Neural-network predictions:

When amorphous Al0.62Mg0.38ON0.21 is calculated with ML-r²SCAN (remark: a learned potential made the glass), the formation energy is -2.6 eV/atom.

We ran ML-r²SCAN on amorphous Al2O3-Ta2O5-SiO2 (molar ratio 45.4:22.7:31.9) (remark: a learned potential made the glass) and found that its formation energy is -3.0 eV/atom.

We ran ML-r²SCAN on amorphous SiO2-La2O3-Al2O3 (molar ratio 82.4:12.4:5.3) (remark: a learned potential made the glass) and found that its formation energy is -3.1 eV/atom.

When amorphous Si0.57Mg0.43O0.96N0.41 is calculated with ML-r²SCAN (remark: a learned potential made the glass), the formation energy is -2.3 eV/atom.

We ran ML-r²SCAN on amorphous La60Ga40 oxynitride with 27% N (remark: a learned potential made the glass) and found that its formation energy is -2.4 eV/atom.

We ran ML-r²SCAN on amorphous Al0.56Si0.38Ta0.06O0.93N0.55 (remark: a learned potential made the glass) and found that its formation energy is -2.3 eV/atom.

When amorphous Te44Si40Ge16 is calculated with ML-r2SCAN+D3 (remark: a learned potential made the glass), the formation energy is 0.1 eV/atom.

When amorphous Se37Si27Te24As12 is calculated with ML-r2SCAN+D3 (remark: a learned potential made the glass), the formation energy is -0.2 eV/atom.

We ran ML-r²SCAN on amorphous Si0.82La0.11Al0.07O1.69N0.15 (remark: a learned potential made the glass) and found that its formation energy is -2.8 eV/atom.

When amorphous Ge24As15In13Se48 is calculated with ML-r2SCAN+D3 (remark: a learned potential made the glass), the formation energy is -0.2 eV/atom.

We ran ML-r²SCAN on amorphous Al2O3-Ta2O5-SrO-Ga2O3 (molar ratio 32.8:21.8:31.9:13.4) (remark: a learned potential made the glass) and found that its formation energy is -3.0 eV/atom.

We ran ML-r²SCAN on amorphous Si52Sc23Al15La10 oxynitride with 20% N (remark: a learned potential made the glass) and found that its formation energy is -2.8 eV/atom.

When amorphous Si0.86Ti0.14O1.06N0.62 is calculated with ML-r²SCAN (remark: a learned potential made the glass), the formation energy is -2.2 eV/atom.

We ran ML-r2SCAN+D3 on amorphous S49As26Ge15Si10 (remark: a learned potential made the glass) and found that its formation energy is -0.2 eV/atom.

When amorphous As81Sr19 oxynitride with 38% N is calculated with ML-r²SCAN (remark: a learned potential made the glass), the formation energy is -1.5 eV/atom.

We ran ML-r2SCAN+D3 on amorphous S44As43Sb13 (remark: a learned potential made the glass) and found that its formation energy is 0.0 eV/atom.